Estimated by a model fitted to DFT

When a defect pair of a Mg substitutional on Ca and a Be substitutional on Ca in α-CaF2 is calculated with ML-predicted HSE (remark: shallow levels aren't counted), the transition level above valence band (0/-1) is 8.61 eV.
When a defect pair of the Be interstitial and an I substitutional on Ge in zinc-blende Si0.5Ge0.5 (an ordered alloy) is calculated with estimated HSE (remark: shallow levels aren't counted), the transition level above valence band (+3/+2) is 0.42 eV.
We ran surrogate HSE on a defect pair of a Ti substitutional on Mg and a Hf substitutional on Mg in MgO (remark: shallow levels aren't counted) and found that its transition level above valence band (+2/+1) is 5.17 eV.
When a vacancy of Hf next to interstitial O in monoclinic HfO2 (space group P21/c) is calculated with estimated HSE (remark: shallow levels aren't counted), the transition level above valence band (0/-2) is 1.98 eV.
When a defect pair of a Mg substitutional on Y and a Ba substitutional on Y in cubic O3Y2 is calculated with ML-predicted HSE (remark: shallow levels aren't counted), the transition level above valence band (-1/-2) is 1.47 eV.
When a defect pair of substitutional Ge and substitutional Ba in cubic diamond (C) is calculated with estimated HSE (remark: shallow levels aren't counted), the transition level above valence band (-1/-2) is 4.63 eV.
When Zr on B's site next to interstitial H in h-BN (space group P63/mmc) is calculated with ML-estimated HSE (remark: shallow levels aren't counted), the transition level above valence band (0/-1) is 5.34 eV.
We ran ML-estimated HSE on a defect pair of a missing C atom and a Se substitutional on Si in 4H-CSi (remark: shallow levels aren't counted) and found that its transition level above valence band (+3/+2) is 0.1 eV.
We ran estimated HSE on a defect pair of a Si substitutional on Zr and a C substitutional on Zr in baddeleyite (O2Zr) (remark: shallow levels aren't counted) and found that its transition level above valence band (-2/-4) is 4.79 eV.
We ran surrogate HSE on As on Si's site next to interstitial vanadium (V, which isn't a vacancy) in α-quartz SiO2 (space group P3221) (remark: shallow levels aren't counted) and found that its transition level above valence band (+2/+1) is 1.59 eV.
When a defect pair of the O interstitial and the H interstitial in GaP is calculated with ML-estimated HSE (remark: shallow levels aren't counted), the transition level above valence band (+1/-1) is 1.4 eV.
When a defect pair of a Ti substitutional on La and a S substitutional on O in hexagonal La2O3 is calculated with ML-predicted HSE (remark: shallow levels aren't counted), the transition level above valence band (0/-1) is 4.4 eV.